Cs2InBr5 [Pnma] was studied in ML-r²SCAN+rVV10 shifted to the HSE06 gap, where its onset of direct absorption at 10 per μm equals 4.33 eV. Rb3TlPd4F16 [Pm, No. 6] was studied in ML-r²SCAN shifted to the HSE06 gap, where its onset of direct absorption at 10 per μm equals 2.74 eV. Within ML-r²SCAN shifted to the HSE06 gap, Ba2GeSi3O10 [P21, No. 4] is found to have an onset of direct absorption at 10 per μm of 7.63 eV. C2H12MoN6O4 [P21/m, No. 11] was studied in ML-r²SCAN+rVV10 shifted to the HSE06 gap, where its onset of direct absorption at 10 per μm equals 5.83 eV. C14H20ClIrN2S [P-1] was studied in ML-r²SCAN+rVV10 shifted to the HSE06 gap, where its onset of direct absorption at 10 per μm equals 3.65 eV. Within ML-r²SCAN shifted to the HSE06 gap, Ra3In2UO9 [P-3m1, No. 164] is found to have an onset of direct absorption at 10 per μm of 4.49 eV. Within ML-r²SCAN+rVV10 shifted to the HSE06 gap, BaCaTe2 [P4/mmm, No. 123] is found to have an onset of direct absorption at 10 per μm of 3.04 eV. NaAl(SO4)2 [C2/m] was studied in ML-r²SCAN shifted to the HSE06 gap, where its onset of direct absorption at 10 per μm equals 9.47 eV. YAgS2 [P-421m, No. 113] was studied in ML-r²SCAN shifted to the HSE06 gap, where its onset of direct absorption at 10 per μm equals 3.47 eV. Within ML-r²SCAN shifted to the HSE06 gap, Ba4Sm2Sr2O9 [P-4n2, No. 118] is found to have an onset of direct absorption at 10 per μm of 5.23 eV. Within ML-r²SCAN shifted to the HSE06 gap, Sr3Ga3N5 [C2/c, No. 15] is found to have an onset of direct absorption at 10 per μm of 3.77 eV. Within ML-r²SCAN shifted to the HSE06 gap, Y2O2Te [Immm, No. 71] is found to have an onset of direct absorption at 10 per μm of 3.29 eV.